- hexagonal AlN(0001)A with a hexagonal NiAs(10-11) overlayer, coincidence cell 2: ML-r2SCAN+rVV10 (remark: this method failed a lab check) interface separation energy 2.84 J/m^2
- tetragonal GeO2(100) with an orthorhombic PbO(100) overlayer, coincidence cell 2: ML-r2SCAN+rVV10 (remark: this method failed a lab check) interface separation energy 0.29 J/m^2
- cubic YB6(111) with a cubic CaTe(100) overlayer: ML-r2SCAN+rVV10 (remark: this method failed a lab check) interface separation energy 0.63 J/m^2
- β-Lu2Si2O7(110) with a wurtz-stannite Cu2HgSiSe4(010) overlayer: ML-r2SCAN+rVV10 (remark: this method failed a lab check) interface separation energy 0.44 J/m^2
- orthorhombic AlGaN2(100) [wurtzite (11-20)] with a cubic BeS(110) overlayer, coincidence cell 2: ML-r2SCAN+rVV10 (remark: this method failed a lab check) interface separation energy 1.07 J/m^2
- tetragonal Cu2ZnSiTe4(001) with a cubic Cs2PbCl6(110) overlayer: ML-r2SCAN+rVV10 (remark: this method failed a lab check) interface separation energy 0.48 J/m^2
- cubic YB12(100) with a L12 NbRh3(100) overlayer: ML-r2SCAN+rVV10 (remark: this method failed a lab check) interface separation energy 5.16 J/m^2
- X1-La2SiO5(100) with a trigonal PtSe2(0001) overlayer: ML-r2SCAN+rVV10 (remark: this method failed a lab check) interface separation energy 0.37 J/m^2